Learned estimates of DFT results.

With ML-r2SCAN+rVV10, we obtain for BaS2 [F-43m] an isotopically pure average lattice thermal conductivity at room temperature (r2SCAN, BTE) of 2.93 W m-1 K-1.

Calculations on Zn2Te5 [F4132] (at 300 K) with ML-r2SCAN+rVV10 yield a lattice thermal conductivity κ_pure of isotopically pure material of 0.99 W m-1 K-1.

Calculations on Mg4Al3Ga3Mo4O24 [P63] (at 300 K) with ML-r2SCAN+U yield a lattice thermal conductivity κ_pure of isotopically pure material of 5.2 W m-1 K-1.

With ML-r2SCAN+rVV10, we obtain for Al2Te2Se [Cc] (temperature: 300) an isotopically pure average lattice thermal conductivity at room temperature (r2SCAN, BTE) of 4.1 W m-1 K-1.

Calculations on Ga3SbAs2 [I-4m2] (300 K) with ML-r2SCAN+rVV10 yield a lattice thermal conductivity κ_pure of isotopically pure material of 25.0 W m-1 K-1.

Calculations on Zn2LiKAs2 [P-3m1] with ML-r2SCAN+rVV10 yield an isotopically pure average lattice thermal conductivity at room temperature (r2SCAN, BTE) of 4.0 W m-1 K-1.

With ML-r2SCAN+U, we obtain for Cs2As3O8 [P4bm] (300 K) a lattice thermal conductivity κ_pure of isotopically pure material of 0.52 W m-1 K-1.

Calculations on Ba2MgCu2HgO6 [P4/mmm] (at 300 K) with ML-r²SCAN yield a lattice thermal conductivity κ_pure of isotopically pure material of 3.3 W m-1 K-1.

Calculations on CdTiN2 [Pna21] with ML-r2SCAN+rVV10 yield an isotopically pure average lattice thermal conductivity at room temperature (r2SCAN, BTE) of 16.0 W m-1 K-1.

With ML-r2SCAN+U, we obtain for Sc3B7O14 [Cc] (at 300 K) a lattice thermal conductivity κ_pure of isotopically pure material of 6.1 W m-1 K-1.

With ML-r²SCAN, we obtain for TiCoSb [F-43m] an isotopically pure average lattice thermal conductivity at room temperature (r2SCAN, BTE) of 26.6 W m-1 K-1.

With ML-r²SCAN, we obtain for V6BaK4O18 [R3c] an isotopically pure average lattice thermal conductivity at room temperature (r2SCAN, BTE) of 0.62 W m-1 K-1.

With ML-r2SCAN+rVV10, we obtain for Zn2BaS3 [Cc] an isotopically pure average lattice thermal conductivity at room temperature (r2SCAN, BTE) of 1.47 W m-1 K-1.

Calculations on Be3Mg2Si3Ge2P10 [Pca2_1] (300 K) with ML-r²SCAN yield a lattice thermal conductivity κ_pure of isotopically pure material of 21.8 W m-1 K-1.

With ML-r²SCAN, we obtain for Cr2V5AlP4O24 [R3] an isotopically pure average lattice thermal conductivity at room temperature (r2SCAN, BTE) of 6.9 W m-1 K-1.

Calculations on Be2Cr2SiS7 [I-42m] (temperature: 300) with ML-r2SCAN+rVV10 yield an isotopically pure average lattice thermal conductivity at room temperature (r2SCAN, BTE) of 22.7 W m-1 K-1.